Calculated results with some random noise added

Formula	System	Functional	Association energy (Zr_{Al}^- + N_{i}^- ⇌ (Zr_{Al}-N_{i})^2-, isolated defects minus complex) [eV]
w-aluminium nitride	Zr_{Al}–N_{i} pair	approximate HSE06	2.7